Predictions of a model fitted to DFT for real and hypothetical materials (not calculations):

ML-r2SCAN+rVV10 run on SrBeAs2 (Fmm2) finished: B_0 = 59 GPa
ML-r²SCAN run on orthorhombic RuTiB (Pnma, No. 62) finished: B_0 = 253 GPa